Learned estimates of DFT results for materials that may not exist (not first-principles results)

Crystal; Symmetry; Functional; Pugh's ratio B/G
Zn6ScLa5; Immm; ML-r2SCAN; 2.14